Surrogate-model predictions

| crystal | theory | remark | work of separation [J/m²] |
|---|---|---|---|
| Y2BiO2(103) [I4/mmm] with an Er(0001) [P6_3/mmc] overlayer | ML-r2SCAN+rVV10 | - | 2.1 |
| MoSe2(0001) [P6_3/mmc] with a CuScS2(11-20) [P3m1] overlayer | ML-r2SCAN+rVV10 | - | 0.4 |
| LiTa3O8(110) [C2/c] with a Cs2PbCl6(110) [Fm-3m] overlayer | ML-r2SCAN+rVV10 | - | 0.3 |
| AgScO2(01-12) [R-3m] with a Sr3SnO(100) [Pm-3m] overlayer | ML-r2SCAN+rVV10 | this method failed a lab check: work of separation | 1.5 |
| VH2(111) [Fm-3m] with a LaPd3(111) [Pm-3m] overlayer | ML-r2SCAN+rVV10 | - | 2.2 |
| Nb3S4(11-20) [P6_3/m] with a Ta3B2(110) [P4/mbm] overlayer | ML-r2SCAN+rVV10 | - | 3.1 |
| IrGe4(0001) [P3_121] with a NbB(010) [Cmcm] overlayer | ML-r2SCAN+rVV10 | - | 3.8 |
| R-3m As(0001) on Pna21 MgGeN2(100) | ML-r2SCAN+rVV10 | this method failed a lab check: work of separation | 0.9 |
| P-6m2 WN(0001) on Ama2 Sr2GeSe4(100) | ML-r2SCAN+rVV10 | this method failed a lab check: work of separation | 1.3 |
| MoSi2(001) [I4/mmm] with a Hf(10-11) [P6_3/mmc] overlayer | ML-r2SCAN+rVV10 | - | 4.2 |
| YNiSb(110) [F-43m] with a HfSiO4(101) [I4_1/amd] overlayer | ML-r2SCAN+rVV10 | - | 1.6 |
| Pd13Te3(111) [Fd-3m] with a Ta(111) [Im-3m] overlayer | ML-r2SCAN+rVV10 | - | 5.6 |
| LaPd3(110) [Pm-3m] with a MgB2(10-11) [P6/mmm] overlayer | ML-r2SCAN+rVV10 | - | 3 |
| Ta(100) [Im-3m] with an AlB2(10-11) [P6/mmm] overlayer | ML-r2SCAN+rVV10 | - | 3.9 |
| NdGaO3(110) [Pnma] with a B13C2(0001) [R-3m] overlayer | ML-r2SCAN+rVV10 | this method failed a lab check: work of separation | 3.4 |
| Re-terminated ReB2(0001) (rhenium diboride structure)/AgMg(110) interface | ML-r2SCAN+rVV10 | this method has passed no lab check, and failed one on pairs that react | 3.3 |